At the ML-r²SCAN level, the (11-22) facet of hexagonal MoCo2 (P63/mmc) shows a surface formation energy of 2.78 J m-2.